Estimated by a model fitted to DFT

surrogate r²SCAN+rVV10 run on P6/mmm YCo5(10-10) on Pm-3n V3Ge(110) finished: W_sep = 5.2 J m-2
surrogate r²SCAN+rVV10 run on I41md NbAs(103) on Fm-3m ZrN(100) finished: W_sep = 1.8 J m-2
surrogate r²SCAN+rVV10 run on monoclinic Ir4Si5 (001)/zinc-blende ZnTe (100) interface (remark: this method failed a lab check: work of separation) finished: W_sep = 1.2 J m-2
surrogate r²SCAN+rVV10 run on Im-3m Nb(100) on Fm-3m Rh(111) finished: W_sep = 5.3 J m-2